Estimated by a model fitted to DFT

According to surrogate r²SCAN+rVV10, P63/mmc Ru(10-10) on I4/mmm TiGa3(001) has a work of separation of 4.79 J/m². According to surrogate r²SCAN+rVV10, the ZnSe2(100)/NaF(100) interface has a work of separation of 0.26 J/m². According to surrogate r²SCAN+rVV10, C2/m NbTe2(20-1) on P63mc ZnS(10-10) (remark: this method failed a lab check: work of separation) has a work of separation of 0.36 J/m². At the surrogate r²SCAN+rVV10 level, Im-3m Na(110) on I4/mmm La2O2Te(101) (remark: this method failed a lab check: work of separation) shows a work of separation of 0.51 J/m². According to surrogate r²SCAN+rVV10, the PdSi(111)/TiC(100) interface has a work of separation of 2.6 J/m². According to surrogate r²SCAN+rVV10, the CaTi2O4(021)/MgGeO3(110) interface (remark: this method failed a lab check: work of separation) has a work of separation of 1.95 J/m². According to surrogate r²SCAN+rVV10, P63/mmc V2AlC(0001) on Fd-3m MgAl2O4(111) (remark: this method failed a lab check: work of separation) has a work of separation of 3.07 J/m². According to surrogate r²SCAN+rVV10, the As2Se3(010)/Ca3SnO(110) interface has a work of separation of 1.35 J/m².